Within ML-r2SCAN meta-GGA, NiF2 (P42/mnm) (at 300 K) is found to have a lattice thermal conductivity at a crystallite size of 100 nm of 14.5 W/(m·K).
Within ML-r²SCAN+rVV10, MnTiS4 (P2/m) is found to have a paramagnetic Curie–Weiss temperature of 16 K.